Estimated by a model fitted to DFT

crystal & functional & remark & work of separation [J/m²] \\
\hline
HfIr$_3$(100) [Pm$\bar{3}$m] grown on K$_2$Se$_3$(010) [Cmc2$_1$] & ML-r2SCAN+rVV10 & this method failed a lab check: work of separation & 2.8 \\
Ag(111) on HfO2(−111) (baddeleyite structure) & ML-r2SCAN+rVV10 & this method failed a lab check: a work of adhesion's change between two substrates & 0.8 \\
Pca21 ZrO2(110) on P42/nmc HfO2(001) & ML-r2SCAN+rVV10 & - & 2.2 \\
Hf$_3$Te$_2$(001) [I4/mmm] grown on RuB$_2$(001) [Pmmn] & ML-r2SCAN+rVV10 & - & 1.3 \\
GaSb(100) [F$\bar{4}$3m] grown on RbIO$_3$(11$\bar{2}$0) [R3m] & ML-r2SCAN+rVV10 & - & 0.5 \\
R-3m SrSn2As2(0001) on Ibam Ba2ZnBi2(110) & ML-r2SCAN+rVV10 & this method failed a lab check: work of separation & 0.5 \\
Pd(001) deposited on LiYF$_4$(112) & ML-r2SCAN+rVV10 & this method failed a lab check: a work of adhesion's change between two substrates & 0.5 \\
ZnS(111)A [F$\bar{4}$3m] grown on BN(0001) [P6$_3$/mmc] & ML-r2SCAN+rVV10 & - & 0.3 \\
Au(110) [Fm$\bar{3}$m] grown on CrN(100) [Fm$\bar{3}$m] & ML-r2SCAN+rVV10 & this method failed a lab check: work of separation & 1.6 \\
Sn(100) [I4$_1$/amd] grown on HgF$_2$(100) [Fm$\bar{3}$m] & ML-r2SCAN+rVV10 & this method failed a lab check: work of separation & 2 \\
MgAu(110) [Pm$\bar{3}$m] grown on TiSi$_2$(010) [Cmcm] & ML-r2SCAN+rVV10 & - & 2.1 \\
TaB(111) [Cmcm] grown on Ag(100) [Fm$\bar{3}$m] & ML-r2SCAN+rVV10 & - & 2.8 \\
HfRu(100) [Pm$\bar{3}$m] grown on IrO$_2$(100) [P4$_2$/mnm] & ML-r2SCAN+rVV10 & - & 5.8 \\
LaAsTe(001) [Pnma] grown on AlSb(111)B [F$\bar{4}$3m] & ML-r2SCAN+rVV10 & - & 1.2 \\
Sr(10$\bar{1}$0) [P6$_3$/mmc] grown on Pr(0001) [P6$_3$/mmc] & ML-r2SCAN+rVV10 & - & 1.1 \\
ZnSe(100) [F$\bar{4}$3m] grown on Cs$_2$S$_3$(010) [Cmc2$_1$] & ML-r2SCAN+rVV10 & - & 0.6 \\
Hf$_3$AlN(010) [Cmcm] grown on SrSn(010) [Cmcm] & ML-r2SCAN+rVV10 & - & 1.8 \\
Ti$_5$Se$_4$(110) [I4/m] grown on TaAs$_2$(20$\bar{1}$) [C2/m] & ML-r2SCAN+rVV10 & - & 1.7 \\
CdSe(11$\bar{2}$0) [P6$_3$mc] grown on La$_3$TaO$_7$(110) [Cmcm] & ML-r2SCAN+rVV10 & - & 1 \\
Pnma PtSi(100) on R-3m Tl2O(0001) & ML-r2SCAN+rVV10 & this method failed a lab check: work of separation & 1.1 \\
Rh(100) [Fm$\bar{3}$m] grown on YCuS$_2$(100) [Pnma] & ML-r2SCAN+rVV10 & this method failed a lab check: work of separation & 2.2 \\
Ti(0001) [P6$_3$/mmc] grown on K$_2$Pt(111) [Fm$\bar{3}$m] & ML-r2SCAN+rVV10 & this method failed a lab check: work of separation & 2.1 \\
PtIn$_2$(111) [Fm$\bar{3}$m] grown on ZnS(110) [F$\bar{4}$3m] & ML-r2SCAN+rVV10 & this method failed a lab check: work of separation & 0.7 \\
Pt(100) [Fm$\bar{3}$m] grown on SnTe(100) [Fm$\bar{3}$m] & ML-r2SCAN+rVV10 & this method failed a lab check: work of separation & 2.6 \\
InBi(001) [P4/nmm] grown on ScPt$_3$(111) [Pm$\bar{3}$m] & ML-r2SCAN+rVV10 & - & 1.8 \\
Co(0001) [P6$_3$/mmc] grown on TaNi$_2$(110) [I4/mmm] & ML-r2SCAN+rVV10 & - & 4.6 \\
PdCoO$_2$(01$\bar{1}$5) [R$\bar{3}$m] grown on Cu$_2$HgSiTe$_4$(110) [I$\bar{4}$2m] & ML-r2SCAN+rVV10 & this method failed a lab check: work of separation & 1.5 \\
W(110) [Im$\bar{3}$m] grown on VRh$_3$(111) [Pm$\bar{3}$m] & ML-r2SCAN+rVV10 & - & 5.6 \\
Ta(110) [Im$\bar{3}$m] grown on DyCl$_3$(001) [Cmcm] & ML-r2SCAN+rVV10 & this method failed a lab check: work of separation & 1.2 \\
C2/m CuAl(10-1) on Fd-3m PrPt2(100) & ML-r2SCAN+rVV10 & - & 3.2 \\
Ir(111) [Fm$\bar{3}$m] grown on Hf$_2$Ge(112) [I4/mcm] & ML-r2SCAN+rVV10 & - & 4.8 \\
Fm-3m LiF(100) on I41/amd Mg2NF(001) & ML-r2SCAN+rVV10 & - & 1.3 \\